Estimates for ideal, clean interfaces

- Pnma IrSi(011) on P4/mmm MnPt(001): surrogate r2SCAN+rVV10 work of separation 3.65 J/m²
- orthorhombic IrSi(101)/cubic Ir(110) junction: surrogate r2SCAN+rVV10 work of separation 4.47 J/m²
- P6322 Ni3N(0001) on I4/mmm TiAl3(001): surrogate r2SCAN+rVV10 work of separation 4.53 J/m²
- α-MoB-type WB(112) covered by Cd(0001): surrogate r2SCAN+rVV10 (remark: this method has passed no lab check, and failed one on pairs that react) work of separation 1.74 J/m²
- cubic BeS(110)/rhombohedral ZrCl₂(0001) junction: surrogate r2SCAN+rVV10 work of separation 0.26 J/m²
- orthorhombic RuB₂(001)/trigonal AgScSe₂(101̄2) junction: surrogate r2SCAN+rVV10 (remark: this method failed a lab check: work of separation) work of separation 2.11 J/m²
- Pnma Fe3C(010) on Pbcn Mo2C(010): surrogate r2SCAN+rVV10 work of separation 5.2 J/m²
- tetragonal FePt(101)/orthorhombic W₂C(010) junction: surrogate r2SCAN+rVV10 work of separation 4.37 J/m²
- orthorhombic IrGe(001)/tetragonal ZnP₂(001) junction: surrogate r2SCAN+rVV10 (remark: this method failed a lab check: work of separation) work of separation 1.36 J/m²
- Pm-3m MgPd(100) on R-3m Ca2PI(10-14): surrogate r2SCAN+rVV10 (remark: this method failed a lab check: work of separation) work of separation 1.61 J/m²
- P63/mmc Ti(10-11) on Pnma NiGe(101): surrogate r2SCAN+rVV10 work of separation 4.28 J/m²
- β-PbF₂(110)/cubic RbH(110) junction: surrogate r2SCAN+rVV10 work of separation 0.88 J/m²
- trigonal BaMg₂P₂(101̄1)/rhombohedral CdCN₂(011̄2) junction: surrogate r2SCAN+rVV10 work of separation 0.75 J/m²
- monoclinic HgCdO₂(111̄)/cubic KBr(110) junction: surrogate r2SCAN+rVV10 work of separation 0.66 J/m²
- zircon-type GdVO₄(100)/tetragonal CuGaS₂(101) junction: surrogate r2SCAN+rVV10 work of separation 0.47 J/m²
- antiperovskite Ti₃AlN(100)/tetragonal Hf₃Te₂(001) junction: surrogate r2SCAN+rVV10 work of separation 0.98 J/m²